ML-DFT-r2SCAN gives a (110)-oriented surface of orthorhombic ZrCu5Al7 (space group Imm2, no. 44) a work function φ of 4.38 eV.